Crystal  Symmetry  Functional  Spin-splitting coefficient α for conduction electrons [eV Å]
C22H24O6V2  No. 2  ML-r²SCAN + spin-orbit coupling  0.0000
Br6Ca2Hg  No. 12  ML-r²SCAN + spin-orbit coupling  0.0000
Ca6O8Sn  No. 225  ML-r²SCAN + spin-orbit coupling  0.0000
AgF6Li  No. 148  ML-r²SCAN + spin-orbit coupling  0.0000